## Ag3Sn2Ge3Sb6 (space group I-43m), C on Sb's site
ML-DD-RSH-CAM results
remark: further charges may be stable
(0/−) level relative to the valence band maximum: 0.00 eV

## Zn4P6N12S (space group I-43m, no. 217), C substitutional on S
ML-r2SCAN with HSE06 band edges results
remark: further charges may be stable
(0/−) level relative to the valence band maximum: 2.24 eV

## MoTe2 (molybdenum(IV) telluride) (space group R3m, no. 160), Mo-on-Te antisite defect
ML-r2SCAN+rVV10 with HSE06 band edges results
remark: further charges may be stable
(0/−) level relative to the valence band maximum: 0.63 eV

## ScTlF6 (space group R-3, no. 148), F interstitial
ML-r2SCAN with HSE06 band edges results
remark: further charges may be stable
(0/−) level relative to the valence band maximum: 2.39 eV

## nordenskiöldine (CaSnB2O6), Li substitutional on Ca
ML-DFT-HSE06 results
remark: further charges may be stable
(0/−) level relative to the valence band maximum: 0.85 eV

## AgLaSrSe2S (space group Cmcm, no. 63), Cl substitutional on Se
ML-DFT-HSE06 results
remark: further charges may be stable
(0/−) level relative to the valence band maximum: 2.43 eV

## Si2Ge2C3N3 (space group Pnnm, no. 58), vacant C site
ML-DD-RSH-CAM results
remark: further charges may be stable
(0/−) level relative to the valence band maximum: 2.30 eV

## CaGa4S7 (space group Pc, no. 7), vacant S site
ML-r2SCAN with HSE06 band edges results
remark: further charges may be stable
(0/−) level relative to the valence band maximum: 2.78 eV

## YAl3(BO3)4 (space group R32), N on O's site
ML-DD-RSH-CAM results
remark: further charges may be stable
(0/−) level relative to the valence band maximum: 4.42 eV

## FeSO4H (space group P-1, no. 2), F substitutional on O
ML-r2SCAN with HSE06 band edges results
remark: further charges may be stable
(0/−) level relative to the valence band maximum: 2.81 eV

## CaCu2SiTe3Se (space group Cm, no. 8), vacant Cu site
ML-DFT-HSE06 results
remark: further charges may be stable
(0/−) level relative to the valence band maximum: 0.06 eV

## C12H14I2N2 (space group P21/c, no. 14), vacant C site
ML-r2SCAN+rVV10 with HSE06 band edges results
remark: further charges may be stable
(0/−) level relative to the valence band maximum: 2.80 eV

## InBiS3 (space group Pnma, no. 62), vanadium substitutional on In
ML-r2SCAN+rVV10 with HSE06 band edges results
remark: further charges may be stable
(0/−) level relative to the valence band maximum: 1.72 eV

## Mo4CeRb4O16 (space group C2/c, no. 15), Rb-on-Ce antisite defect
ML-r2SCAN with HSE06 band edges results
remark: further charges may be stable
(0/−) level relative to the valence band maximum: 1.71 eV

## Sn2PtFeTa2 (space group I-42d, no. 122), Al substitutional on Sn
ML-r2SCAN with HSE06 band edges results
remark: further charges may be stable
(0/−) level relative to the valence band maximum: 0.06 eV

## CuAu-type silver indium disulfide, F substitutional on S
ML-r2SCAN with HSE06 band edges results
remark: further charges may be stable
(0/−) level relative to the valence band maximum: 1.28 eV